Machine-learning estimates, not calculations

crystal; symmetry; case; method; pairing energy for (Sn(Hf)-Sr(Hf))× from Sn(Hf)× + Sr(Hf)× (energy cost of separating the pair) [eV]
o-hafnium(IV) oxide; Pca21; pair made of hafnium-site tin and hafnium-site strontium; ML-estimated DFT-HSE06; 0.42